compound & symmetry & method & bulk modulus −V(∂P/∂V) [GPa] \\
\hline
YGaPd4Al2 & P-6m2 & ML-DFT-r2SCAN & 126 \\